Estimated by a model fitted to DFT

1. cubic Nb$_{3}$Ge (111) deposited on monoclinic TaSe$_{3}$ (10-1): ML-predicted r²SCAN+rVV10 work of separation 2.39 J/m²
2. CaMoO$_{4}$ (112)/Au (111) interface: ML-predicted r²SCAN+rVV10 (remark: this method failed a lab check: a work of adhesion's change between two substrates) work of separation 0.45 J/m²
3. tetragonal Ta$_{2}$Ni (110) deposited on cubic CdS (100): ML-predicted r²SCAN+rVV10 (remark: this method failed a lab check: work of separation) work of separation 2.9 J/m²
4. orthorhombic Nb$_{2}$B$_{3}$ (010) deposited on cubic Ta$_{3}$Al$_{2}$C (100): ML-predicted r²SCAN+rVV10 work of separation 5.09 J/m²
5. R3m MoS2(0001) on Pnma NaMgF3(001): ML-predicted r²SCAN+rVV10 work of separation 0.21 J/m²
6. tetragonal Y$_{2}$BiO$_{2}$ (101) deposited on hexagonal TlInS$_{2}$ (0001): ML-predicted r²SCAN+rVV10 (remark: this method failed a lab check: work of separation) work of separation 1 J/m²
7. P42/mmc PtS(101) on Fm-3m Rb2TeCl6(110): ML-predicted r²SCAN+rVV10 work of separation 0.27 J/m²
8. tetragonal CoPt (101) deposited on orthorhombic LaRh (111): ML-predicted r²SCAN+rVV10 work of separation 3.12 J/m²